Learned estimates of DFT results for known or invented materials (not simulated directly):

Q: What does ML-DFT-r2SCAN give for Mn6Fe2Co2NiN4 in P-62m?
A: The transport spin polarization is 28 %.

Q: What does ML-DFT-r2SCAN give for AlCd₂Ga in R3̄m?
A: The single-crystal elastic constant C13 is 46 GPa.